Surrogate-model predictions (not calculations).

formula; symmetry; case; theory; WF [eV]
La3PbO; Pm-3m; (110) surface; ML-r2SCAN+rVV10; 2.76
ordered FeGa0.25Al0.75; Pmmm, orthorhombic; (112) facet; ML-r2SCAN; 4.58